Neither calculated nor measured, every value below is a machine-learned model's estimate of what the named method would find. Some random noise has been added.

Surrogate hybrid DFT (HSE06) puts the binding energy of the complex (neutral defects, energy released on pairing) for the Y–Bi complex (Y$_{\mathrm{Zr}}$–Bi$_{\mathrm{O}}$) in baddeleyite (ZrO$_2$) at 1.37 eV.
Here the pairing energy for neutral defects (> 0 is attractive) for a Ru interstitial complexed with a C-for-N substitution in alpha-gallium(III) nitride is given by surrogate hybrid DFT (HSE06) as about 3.2 eV.
The surrogate hybrid DFT (HSE06) value of the complex binding energy for neutral defects (positive = bound) for the Ta–W complex (Ta_Zr–W_i) in zircon (ZrSiO4) is 0.32 eV.
For the nearest-neighbour pair of the Ti adatom and the N-on-Se substitution in 1L MoSe2, the defect binding energy (pair and separate parts all uncharged, positive means bound) at the surrogate hybrid DFT (HSE06) level of theory is 2.76 eV.
